Estimates, from a fitted model

For each compound: ML-estimated polycrystalline bulk modulus [GPa]; ML-estimated formation energy [eV/atom]; ML-estimated Debye temperature [kelvin]; ML-estimated thermal conductivity κ [W m⁻¹ K⁻¹]; ML-estimated highest phonon frequency [cm-1]
O2Be17 is 135 -0.44 1144 54 845
As0.4SCl0.6 is 11.1 -0.33 174 1.5 471
Imma Zn2MoO4 is 152 -1.88 439 3.9 728
Sn3Sr4Se7 is 41.5 -1.44 218 0.74 164
Al(NiO)2 is 187 -1.74 517 19 592
Gd2NiPtO6 is 183 -2.41 377 3.9 642
Pb3Ba5 is 23.0 -0.65 131 0.72 115
R-3c NiZrO3 is 186 -2.73 565 6.4 690